Surrogate-model predictions

We ran ML-predicted r2SCAN+rVV10 on Cu<sub>3</sub>Ge(001) [Pmmn]/Co<sub>2</sub>FeAl(100) [Fm-3m] and found that its work of separation is 3.66 J/m².
We ran ML-predicted r2SCAN+rVV10 on Pm-3m SrTl(110) on Pa-3 MgTe2(110) (remark: this method failed a lab check: work of separation) and found that its work of separation is 1.64 J/m².
When Fm-3m AcH2(111) on Cmcm InPO4(001) is calculated with ML-predicted r2SCAN+rVV10 (remark: this method failed a lab check: work of separation), the work of separation is 2.5 J/m².
We ran ML-predicted r2SCAN+rVV10 on BaMoO<sub>3</sub>(111) [Pm-3m]/HfH<sub>2</sub>(101) [I4/mmm] and found that its work of separation is 2.16 J/m².
When CoB(210) [Pnma]/BiOBr(001) [P4/nmm] is calculated with ML-predicted r2SCAN+rVV10 (remark: this method failed a lab check: work of separation), the work of separation is 0.46 J/m².
When BiOI(001) [P4/nmm]/Cu<sub>2</sub>CdGeTe<sub>4</sub>(001) [I-42m] is calculated with ML-predicted r2SCAN+rVV10, the work of separation is 0.21 J/m².
When P-6m2 NbN(10-10) on Pnna BiTaO4(010) is calculated with ML-predicted r2SCAN+rVV10 (remark: this method failed a lab check: work of separation), the work of separation is 0.41 J/m².
We ran ML-predicted r2SCAN+rVV10 on MgAu(110) [Pm-3m]/Co<sub>2</sub>B(110) [I4/mcm] and found that its work of separation is 3.01 J/m².
We ran ML-predicted r2SCAN+rVV10 on ScAl<sub>3</sub>(100) [Pm-3m]/BeO<sub>2</sub>H<sub>2</sub>(001) [P2<sub>1</sub>2<sub>1</sub>2<sub>1</sub>] (remark: this method failed a lab check: work of separation) and found that its work of separation is 0.58 J/m².
When P4/nmm LaCuOSe(101) on Fm-3m Li3Sb(111) is calculated with ML-predicted r2SCAN+rVV10, the work of separation is 1.13 J/m².
We ran ML-predicted r2SCAN+rVV10 on P63/mmc Ta2GaC(0001) on Fm-3m Pb(100) and found that its work of separation is 2.56 J/m².
When Sn(110) [I4<sub>1</sub>/amd]/Cu(100) [Fm-3m] is calculated with ML-predicted r2SCAN+rVV10, the work of separation is 2.13 J/m².